Estimates, from a fitted model

For each compound: ML-estimated bulk modulus K [GPa]; ML-estimated formation energy [eV per atom]
HNO3 | 13.5 -0.43
AlO3Tm | 211 -3.77
Co2HgS4 | 99 -0.45
Ru0.5Pd0.5Se1.96 | 100 -0.42
Sc0.9619La0.0401Fe0.003HO2 | 104 -2.87
In1.5Al0.5O3 | 191 -2.28
CoH4O10Rb2W2 | 37.6 -1.77
Al10Mn2Tb | 102 -0.29